crystal, symmetry, system, functional, result
SrGeP₂, "I4̄2d, No. 122", -, ML-r2SCAN meta-GGA, hole effective mass mh* in the (001) plane 0.55 m_e
C₁₅F₁₈ClMoO₄S, "P2₁, No. 4", -, ML-r2SCAN+rVV10 shifted to the HSE06 gap, Abbe number 22.6
PdU₂Na₄Cl₁₆, "I4̄m2, No. 119", T/K = 300, ML-r2SCAN+rVV10, c-axis lattice thermal conductivity 0.45 W/(m·K)
GaRhNi, "C2/m, No. 12", -, ML-r2SCAN meta-GGA, current spin polarization 41 %
La2Y3Si4, P21/c, -, ML-r2SCAN meta-GGA, atomisation energy per atom 5.19 eV/atom
BiNi₄Sr₂Sb₃, "P4̄m2, No. 115", -, ML-r2SCAN meta-GGA, reflectivity at the dip 30.0 %
Sr6As2PI3, C2/m, -, ML-r2SCAN+rVV10 shifted to the HSE06 gap, zero-frequency electronic refractive index 2.33
AlGaSrTe₄, "P4/nbm, No. 125", -, ML-HSE06 hybrid DFT, electronic part of the polarisability (αel) 36.6 Å³ per formula unit
Ti₁₁NiO₂₄, "Pmmm, No. 47", -, ML-r2SCAN+U, CB1–CB2 separation within the CBM spin channel 0.12 eV
sodium octafluoroprotactinate, "I4/mmm, No. 139", -, ML-r2SCAN meta-GGA, F_vib including zero-point energy at 200 K 29.6 meV per atom
ZnAg₂AsO₄, "P1, No. 1", -, ML-r2SCAN meta-GGA, polaron-renormalized hole effective mass 4.1 m_e
CeV₂Ge₂B₂Pd, "I4/mmm, No. 139", -, ML-r2SCAN+rVV10, volume 14.2 Å3/atom
Ba6Al5N, R-3c, -, ML-DFT (PBEsol), net spin moment 0.000 μ_B/atom
orthorhombic SrNbO₃(100)/monoclinic niobium pentoxide (001) interface, -, -, ML-r2SCAN+rVV10, potential step due to the interface dipole -2.47 eV
Sn₃Rh₂, "P3̄m1, No. 164", -, ML-r2SCAN meta-GGA, reflectance at a wavelength of 650 nm 52.0 %
Mg2AuPt, P4/mmm, -, ML-r2SCAN meta-GGA, ε1 at 633 nm -19.2